Task: estimate the ML-r2SCAN meta-GGA result for B2CaIrC6 (space group P21/c, monoclinic).
Answer: vibrational Helmholtz free energy at 100 K 115.1 meV/atom

Task: estimate the ML-r²SCAN+rVV10 result for P63/mmc V2AlC(0001) on P63/mmc WSe2(0001), fit 2.
Answer: shortest interfacial contact distance 2.46 Å